None of the values below was calculated or measured; each is a machine-learned estimate of what the named method would yield. Some random noise has been added.

Within the ML-predicted r2SCAN approximation, the segregation energy (energy change on moving the dopant from inside the semiconductor to its most stable interface site) for Se on the Si sublattice at the boundary between Si(001) and a film of TiB (remark: an idealized interface) takes the value -2.6 eV.
Modelling a defect pair in Si3N4 (P63/m) with Pt on the Si sublattice next to one Na atom in an interstitial position with ML-predicted HSE06, one finds that the binding energy (neutral pair relative to its separate neutral parts, positive if bound) is 4.82 eV.
For Au(111) on zinc blende-type SiC(110) with B at a coverage of 0.62 ML between them (remark: this method failed its lab check), the impurity-modified work of separation at the ML-predicted r2SCAN+rVV10 level of theory is 3.6 J/m².
Next is interstitial Ti with an interstitial Cl atom as its nearest neighbour in orthorhombic Si2N2O, where ML-predicted HSE06 puts the pair binding strength (energy by which the neutral pair lies below its separate neutral constituents) at 4.91 eV.
With ML-predicted HSE06, the defect binding energy (pair and separate parts all uncharged, positive means bound) for an interstitial Mn atom and the Fe_i defect side by side in HfSiO4 is about -0.1 eV.
Note on substitutional Se at the interface of Si(001) with an overlayer of Ta2Ni (remark: an idealized interface): dopant segregation energy (positive if the dopant prefers the semiconductor interior to every interface site) with ML-predicted r2SCAN is -2.0 eV.
The ML-predicted r2SCAN value of the solute segregation energy (energy with the dopant at its preferred interface site less that with it in the semiconductor) for an interstitial N atom at the buried interface of Mg-covered Si(110) (remark: an idealized interface) is about -3.00 eV.
